According to ML-r²SCAN+rVV10, bilayer HfNBr (space group 59) (remark: this method failed a lab check) has a work of separation of 0.254 J/m². According to ML-r²SCAN+rVV10 with HSE06 band edges, InN(0001)A (P63mc) with a NaBiO3(0001) (R-3) overlayer has a valence offset (film less substrate) of -2.22 eV. At the ML-r2SCAN meta-GGA level, amorphous Te0.81H0.19 (2.329 g/cc) (remark: a learned potential made the glass) shows a static dielectric constant of 29.1. At the ML-r²SCAN+rVV10 level, amorphous zirconium aluminum yttrium oxynitride (Al/(Zr+Al+Y) = 0.36, Y/(Zr+Al+Y) = 0.16, N/(N+O) = 0.5) (remark: a learned potential made the glass) shows a formation energy of -2.50 eV/atom. According to ML-r²SCAN with HSE06 band edges, the VNi2Ga/Ga2AsSb(110) contact (remark: this method failed a lab check) has an electron barrier of -0.02 eV. At the ML-r²SCAN+U+rVV10 level, Al3NbO6(0 0 1) surface (space group P1) shows an ionization potential of 4.97 eV. At the ML-r²SCAN+rVV10 with HSE06 band edges level, a Vac_H center in TlAuH2Cl8 (space group P-1) (remark: further charges may be stable) shows a transition level above valence band (0/-1) of 2.00 eV. According to ML-r2SCAN meta-GGA, a dilute Mg dopant in zirconium (space group P63/mmc) has a heat of solution from its element of 0.23 eV. According to ML-r²SCAN, quasi-harmonic to first order, CaPd2Zn (space group Pbcm) has a mean linear thermal expansion at 300 K by r2SCAN of 15.9 10⁻⁶/K. At the ML-r²SCAN+rVV10 level, Si3Ge10H15N3O7 (space group P-1) shows an electron effective mass of 1.27 m_e. At the ML-DFT (PBEsol) level, Mn8Au (space group I4/mmm) shows a resistivity at 300 K of 49 μΩ cm. According to ML-r²SCAN+rVV10 with HSE06 band edges, ZnO(0001)A (P63mc) with a CdSe(10-10) (P63mc) overlayer has a valence offset (film less substrate) of 1.13 eV. At the ML-r²SCAN with HSE06's shift level, amorphous Ge0.58S0.42 (remark: a learned potential made the glass; this method failed a lab check) shows an estimated Tauc gap of 0.64 eV. According to ML-r2SCAN meta-GGA, Ba3Al2Ag2 (space group Immm) has a bulk modulus of 25.6 GPa. At the ML-r2SCAN meta-GGA level, amorphous SiO2/HfO2 with an oxide layer of 50% Sr and 50% Sn (remark: a learned potential made the glass; this method failed a lab check; the HfO2 is largely crystalline) shows a threshold shift of -0.636 V. At the ML-r2SCAN meta-GGA level, MnGeH2C4O6 (space group P21/c) (temperature: 300) shows a mean lattice thermal conductivity with one isotope of each element at 300 K by the Boltzmann equation in r2SCAN of 1.73 W/(m K).